| Compound | Symmetry | System | Theory | Remark | Result |
|---|---|---|---|---|---|
| NaLiIn4Au2 | P21/m, no. 11 | - | ML-DFT-r2SCAN | - | shear modulus μ 18.5 GPa |
| Mg3In2N4 | C2/c | - | ML-DFT-r2SCAN | without LO-TO splitting | highest-frequency Γ mode without LO–TO splitting 652 cm^-1 |
| CeB12(211) slab | Fm-3m, no. 225 | - | ML-DFT-r2SCAN | - | electron work function 4.12 eV |
| Pt in Co at 750 K | - | - | ML-DFT-r2SCAN | - | segregation free energy at grain boundaries (ΔF_seg) -0.30 eV |
| Rh5Ag4 | I4/mmm, no. 139 | - | ML-DFT-r2SCAN | - | predicted band gap 0.00 eV |
| MnCoGe2 | P21, no. 4 | - | ML-DFT-r2SCAN | - | electrical resistivity at 300 K 73 μΩ cm |
| Li2GdCl5(101) slab | Pnma, no. 62 | - | ML-DFT-r2SCAN | - | valence band maximum below the vacuum level 7.79 eV |
| Cs3Au2CdCl9 | P-6, no. 174 | - | ML-r²SCAN+rVV10 | - | predicted band gap 0.47 eV |
| a-Al20.7Sc13.7Si4.7O60.9 | - | - | an ML model of a learned potential | - | specific mass 3.17 g/cm³ |
| LaInO3/K0.5Ag0.5NbO3 on PbTiO3(001) | - | - | an ML model of a dielectric-dependent hybrid + SOC | this method failed a lab check | valence band offset (first layer relative to the second layer) -0.20 eV |
| Ba6SrZr8CuO24 | Imm2, no. 44 | - | ML-DFT-PBEsol | - | incompressibility 155 GPa |
| Ni(001) on Ga2O3(11−20) (corundum structure) | - | - | ML-r²SCAN+rVV10 with HSE06 band edges | - | Schottky barrier height for electrons 0.88 eV |
| BaSrGa2Se5 | Pbca | - | ML-DFT-r2SCAN | - | shear modulus μ 19.6 GPa |
| Cd2SnSiAs4 | I-4 | Li on Cd's site | ML-r²SCAN+rVV10 with HSE06 band edges | further charges may be stable | (0/-1) acceptor level above the valence band 0.02 eV |
| NiSi2(111)/ML GaSe junction | - | - | ML-r²SCAN+rVV10 with HSE06 band edges | this method failed a lab check | Schottky barrier height for electrons 1.20 eV |
| amorphous Si46B36Ca18 oxynitride with 32% N | - | - | ML-r²SCAN+rVV10 | a learned potential made the glass | formation energy E_f -2.28 eV atom⁻¹ |
| Pt2Sn2TeS | P21, no. 4 | - | ML-r²SCAN+rVV10 | - | electron effective mass m* 0.49 mₑ |
| Ca3SbP(100) slab | Pnma, no. 62 | - | ML-r²SCAN+rVV10 | - | valence band maximum below the vacuum level 2.89 eV |
| Ge(SeO3)2 | P21/c, no. 14 | F replacing O (F_O) | ML-DFT-HSE06 | further charges may be stable | (0/-1) acceptor level above the valence band 4.29 eV |
| C15H16O4S | P-1, no. 2 | - | ML-DFT-r2SCAN | - | electron effective mass m* 8.3 mₑ |
| HoAuO3 | Pnma, no. 62 | - | ML-DFT-r2SCAN | - | shear modulus μ 53 GPa |
| CuZn(110) on a B-terminated Mo2B(001) substrate | - | - | ML-r²SCAN+rVV10 | this method failed a lab check | interface separation energy 3.23 J m-2 |
| Ba6TeSe3S2 | C2/m, no. 12 | - | ML-r²SCAN and r²SCAN+rVV10 | - | ε_∞ 4.83 |
| Ca2NF | R-3m | - | ML-DFT-r2SCAN | - | electron effective mass m* 0.50 mₑ |
| MgFeSbSe4 | P2, no. 3 | - | ML-r²SCAN+rVV10 | without LO-TO splitting | highest-frequency Γ mode without LO–TO splitting 285 cm^-1 |
| InNb3O9 | P21/c, no. 14 | Nb vacancy (V_Nb), in the growth regime where the defect forms most readily | ML-r²SCAN with HSE06 band edges | further charges may be stable | formation energy with the Fermi level at midgap 5.42 eV |
| C7H11N3O2S | P-1 | - | ML-DFT-HSE06 | - | predicted band gap 3.92 eV |
| Zr3Ga2 on top of AlN(0001) | - | - | ML-r²SCAN with HSE06 band edges | this method failed a lab check | Schottky barrier height for electrons 2.29 eV |
| monoclinic HfZrO4(001) [ferroelectric hafnia (100)]/Cu2ZnGeSe4(001) stack | - | - | ML-r²SCAN+rVV10 with HSE06 band edges | - | valence band offset (film relative to the substrate) -3.82 eV |
| Al5AgSnIr2Se13 | P-1, no. 2 | - | ML-r²SCAN and r²SCAN+rVV10 | - | ε_∞ 7.78 |
| Ag | - | dilute solid solution of titanium | ML-DFT-r2SCAN | - | impurity solution energy relative to its pure element 0.60 eV |